Estimates from a network trained on simulations for real and hypothetical materials (not simulated directly)

- SrGa2O4 [Imma], Sr_i diffusion, ion charge: 2, path: the easiest: ML-HSE06 on a learned potential's paths migration energy barrier 0.39 eV
- Re (10-10)/Cu3NbS4 (110): ML-r2SCAN+rVV10 with HSE06 band edges (remark: this method failed a lab check) n-type Schottky barrier height 1.00 eV
- melt-quenched amorphous MgO-TiO2 (36 mol% TiO2, balance MgO): ML-r2SCAN+rVV10 (remark: a learned potential made the glass) volumetric mass density 3.43 g/cc
- Mn4Zn4Co5Cu5Sb8 [P4/mmm]: ML-r2SCAN compression modulus 99 GPa
- Ti3C2O2 (10-11) surface [R-3m]: ML-r2SCAN work function 4.80 eV
- junction between KTaO3 and SrSn0.5Ti0.5O3 (substrate: NdScO3(001)): an ML model of a dielectric-dependent hybrid with spin–orbit coupling (remark: this method failed a lab check) VBO (KTaO3 relative to SrSn0.5Ti0.5O3) 0.17 eV
- PrCuS3 [R-3c]: ML-r2SCAN+U compression modulus 79 GPa
- ordered Zr0.25Ti0.75O2 [P2]: ML-HSE06 static ε_r 53.8
- ordered Ge0.5Sn0.5Se2 [I-4], missing Se atom, Δμ at the growth limit of lowest defect ΔH_f: ML-r2SCAN with HSE06 band edges (remark: further charges may be stable) defect formation energy E^f for a mid-gap Fermi level 1.07 eV
- Ti3Nb2Mn5 (0001) surface [P-3m1]: ML-r2SCAN work function 3.58 eV
- BaCaNb2ZnO8 [P2_1/c]: ML-r2SCAN directionally averaged lattice thermal conductivity κ_l at 300 K for a monoisotopic composition (Peierls–Boltzmann equation, r2SCAN) 1.43 W/m-K
- junction between In0.5Ga0.5As and In0.875Ga0.125As0.8125Sb0.1875 (substrate: InP(001)): ML-HSE06 with spin–orbit coupling (remark: this method failed a lab check) VBO (In0.5Ga0.5As relative to In0.875Ga0.125As0.8125Sb0.1875) -0.36 eV
- AgNbO3/SrSn0.25Ti0.75O3 on KTaO3(001): an ML model of a dielectric-dependent hybrid with spin–orbit coupling (remark: this method failed a lab check) VBO (AgNbO3 relative to SrSn0.25Ti0.75O3) 0.76 eV
- Ag2HfF6 [P4_2/mnm]: ML-r2SCAN hole mass 7.4 m₀
- Ag (001)/YAlO3 (001) (orthorhombic perovskite structure) interface: ML-r2SCAN+rVV10 with HSE06 band edges n-type Schottky barrier height 3.55 eV
- Zr4RhPt (110) surface [Cmmm]: ML-r2SCAN surface energy per unit area 1.92 J/m2